Ni₂Ga₆Cd₃Th₃La₂ [Cm, #8], (010) slab by ML-r2SCAN meta-GGA => surface energy 1.25 J/m2
MgLa₆Si₂ [Immm, #71], (001) slab by ML-r2SCAN meta-GGA => surface energy 0.82 J/m2